Estimated by a model fitted to DFT

{"compound": "tantalum diboride (10-11) on top of fcc cobalt(110)", "method": "estimated r²SCAN+rVV10", "work per unit area to separate the interface into two free surfaces [J m⁻²]": 3.59}
{"compound": "Hf3Si2(110) on top of AlGaAs2(100) [zincblende (110)]", "method": "estimated r²SCAN+rVV10", "remark": "this method failed a lab check: work of separation", "work per unit area to separate the interface into two free surfaces [J m⁻²]": 2.62}
{"compound": "TiIr3(111) on top of lanthanum bismuthide (100)", "method": "estimated r²SCAN+rVV10", "work per unit area to separate the interface into two free surfaces [J m⁻²]": 2.52}
{"compound": "niobium diarsenide (20-1) on top of MgAl2C2(0001)", "method": "estimated r²SCAN+rVV10", "remark": "this method failed a lab check: work of separation", "work per unit area to separate the interface into two free surfaces [J m⁻²]": 1.26}
{"compound": "P-3m1 SiTe2(01-11) on Cmcm ScSi(010)", "method": "estimated r²SCAN+rVV10", "work per unit area to separate the interface into two free surfaces [J m⁻²]": 1.78}
{"compound": "MgAg(100) on top of platinum diselenide (0001)", "method": "estimated r²SCAN+rVV10", "work per unit area to separate the interface into two free surfaces [J m⁻²]": 1.27}
{"compound": "Sc4C3(110) on top of gallium antimonide (110)", "method": "estimated r²SCAN+rVV10", "work per unit area to separate the interface into two free surfaces [J m⁻²]": 2.22}
{"compound": "Ir3Si(001) on top of tantalum(V) nitride (110)", "method": "estimated r²SCAN+rVV10", "remark": "this method failed a lab check: work of separation", "work per unit area to separate the interface into two free surfaces [J m⁻²]": 2.59}
{"compound": "Cmcm TaB(010) on Fm-3m ScS(100)", "method": "estimated r²SCAN+rVV10", "work per unit area to separate the interface into two free surfaces [J m⁻²]": 2.4}
{"compound": "magnesium(0001) on top of zirconium monotelluride (10-11)", "method": "estimated r²SCAN+rVV10", "work per unit area to separate the interface into two free surfaces [J m⁻²]": 1.44}
{"compound": "gold(110) on top of TiAlN2(001) [rock salt (100)]", "method": "estimated r²SCAN+rVV10", "work per unit area to separate the interface into two free surfaces [J m⁻²]": 2.12}
{"compound": "titanium carbide (100) on top of titanium monosilicide (110)", "method": "estimated r²SCAN+rVV10", "work per unit area to separate the interface into two free surfaces [J m⁻²]": 2.2}
{"compound": "hexagonal niobium nitride (10-10) on top of platinum(111)", "method": "estimated r²SCAN+rVV10", "work per unit area to separate the interface into two free surfaces [J m⁻²]": 2.38}
{"compound": "niobium(111) on top of gallium fluoride (0001)", "method": "estimated r²SCAN+rVV10", "remark": "this method failed a lab check: work of separation", "work per unit area to separate the interface into two free surfaces [J m⁻²]": 3.04}
{"compound": "Sr2Sn(101) on top of SrZnF4(101)", "method": "estimated r²SCAN+rVV10", "work per unit area to separate the interface into two free surfaces [J m⁻²]": 2.11}
{"compound": "CuMnAs(100) on top of potassium fluoride (100)", "method": "estimated r²SCAN+rVV10", "remark": "this method failed a lab check: work of separation", "work per unit area to separate the interface into two free surfaces [J m⁻²]": 0.51}
{"compound": "Ti3O(10-10) on top of sodium(110)", "method": "estimated r²SCAN+rVV10", "work per unit area to separate the interface into two free surfaces [J m⁻²]": 1.04}
{"compound": "NbIr(110) on top of ZrIr3(100)", "method": "estimated r²SCAN+rVV10", "work per unit area to separate the interface into two free surfaces [J m⁻²]": 7.69}
{"compound": "Cr5B3(001) on top of ZrRu(110)", "method": "estimated r²SCAN+rVV10", "work per unit area to separate the interface into two free surfaces [J m⁻²]": 4.92}
{"compound": "tungsten monoboride (001) on top of barium indate (100)", "method": "estimated r²SCAN+rVV10", "remark": "this method failed a lab check: work of separation", "work per unit area to separate the interface into two free surfaces [J m⁻²]": 2.25}
{"compound": "Pm-3m PrCd(100) on P6/mmm HfB2(0001)", "method": "estimated r²SCAN+rVV10", "work per unit area to separate the interface into two free surfaces [J m⁻²]": 3.94}
{"compound": "Ru5Si3(100) on top of palladium monosilicide (101)", "method": "estimated r²SCAN+rVV10", "work per unit area to separate the interface into two free surfaces [J m⁻²]": 3.73}
{"compound": "tin(100) on top of TbNiSb(110)", "method": "estimated r²SCAN+rVV10", "remark": "this method failed a lab check: work of separation", "work per unit area to separate the interface into two free surfaces [J m⁻²]": 1.46}
{"compound": "trichromium silicide (110) on top of tetragonal germanium dioxide (110)", "method": "estimated r²SCAN+rVV10", "remark": "this method failed a lab check: work of separation", "work per unit area to separate the interface into two free surfaces [J m⁻²]": 2.98}
{"compound": "copper(110) on top of ThNi2(10-11)", "method": "estimated r²SCAN+rVV10", "work per unit area to separate the interface into two free surfaces [J m⁻²]": 3.04}
{"compound": "hafnium nitride (100) on top of tin diselenide (0001)", "method": "estimated r²SCAN+rVV10", "remark": "this method failed a lab check: work of separation", "work per unit area to separate the interface into two free surfaces [J m⁻²]": 1.79}
{"compound": "rhodium(110) on top of Sr2Ru3O10(100)", "method": "estimated r²SCAN+rVV10", "work per unit area to separate the interface into two free surfaces [J m⁻²]": 2.1}
{"compound": "MgPd(111) on top of HfW2(111)", "method": "estimated r²SCAN+rVV10", "work per unit area to separate the interface into two free surfaces [J m⁻²]": 3.98}
{"compound": "rhombohedral molybdenum disulfide (0001) on top of silver aluminum sulfide (110)", "method": "estimated r²SCAN+rVV10", "work per unit area to separate the interface into two free surfaces [J m⁻²]": 0.24}
{"compound": "palladium monotelluride (10-10) on top of indium fluoride (01-12)", "method": "estimated r²SCAN+rVV10", "remark": "this method failed a lab check: work of separation", "work per unit area to separate the interface into two free surfaces [J m⁻²]": 0.42}
{"compound": "zirconium(0001) coating on magnesium fluoride (101) (rutile type)", "method": "estimated r²SCAN+rVV10", "remark": "this method failed a lab check: a work of adhesion's change between two substrates", "reversible work per unit area to separate the interface into two free surfaces [J m⁻²]": 1.17}
{"compound": "C2/m CoGe(110) on I4/mmm In(110)", "method": "estimated r²SCAN+rVV10", "work per unit area to separate the interface into two free surfaces [J m⁻²]": 2.24}